Estimated by a model fitted to DFT

Crystal  Theory  Remark  Work per unit area to separate the interface into two free surfaces [J m⁻²]
Pm3̄m FeNi₃(100)/I4/mcm Ba₃SiO₅(001)  ML-estimated r2SCAN+rVV10  this method failed a lab check: work of separation  1.2
P6/mmm TaB₂(101̄1)/P4₂/mbc SeO₂(100)  ML-estimated r2SCAN+rVV10  this method failed a lab check: work of separation  0.8
I4/mmm Rb₂CaH₄(001)/C2/m MgV₂O₆(001)  ML-estimated r2SCAN+rVV10  -  0.8
Fm3̄m Co₂FeAl(100)/Pnnm RuAs₂(101)  ML-estimated r2SCAN+rVV10  this method failed a lab check: work of separation  3.3
P3̄m1 CaI₂(0001)/Fm3̄m LiBr(100)  ML-estimated r2SCAN+rVV10  -  0.2
Pm3̄m TmTl(110)/P6₃/mmc Ru(0001)  ML-estimated r2SCAN+rVV10  -  3.4
Fm3̄m ThN(100)/P4̄3m Cu₃TaS₄(100)  ML-estimated r2SCAN+rVV10  this method failed a lab check: work of separation  1.6
Pmmn Cu3Ge(001) on Fm-3m Co2MnSi(110)  ML-estimated r2SCAN+rVV10  -  2.9
Pm-3m Ni3Ge(100) on I4/mcm Mo5Si3(110)  ML-estimated r2SCAN+rVV10  -  5.3
Fd3̄m ZrW₂(110)/Pnma LaRhO₃(100)  ML-estimated r2SCAN+rVV10  this method failed a lab check: work of separation  4.9
Pm-3m NbRh3(111) on P6/mmm ScB2(0001)  ML-estimated r2SCAN+rVV10  -  6
P4₂/mnm RuO₂(100)/I4/mmm OsAl₂(101)  ML-estimated r2SCAN+rVV10  this method failed a lab check: work of separation  4.5
I4̄ Ni₃P(110)/Pnnm PtGe₂(010)  ML-estimated r2SCAN+rVV10  -  2.3
Fm3̄m SrSe(100)/P3̄m1 Mg₃Sb₂(101̄1)  ML-estimated r2SCAN+rVV10  -  0.7
Pm3̄n Nb₃Ge(110)/Fm3̄m Rb₂PbCl₆(110)  ML-estimated r2SCAN+rVV10  this method failed a lab check: work of separation  2.5
Pmmn Ag₃Sn(001)/P4/nmm CaHBr(001)  ML-estimated r2SCAN+rVV10  this method failed a lab check: work of separation  0.3